- Ti-V-Cu-In compound TiVCu4In2 (P4/mmm, #123): ML-r2SCAN meta-GGA plasma frequency 2.58 eV
- Ti-Ta-Rh compound Ti3Ta4Rh2 (P-1, #2): ML-r2SCAN meta-GGA plasma frequency 3.30 eV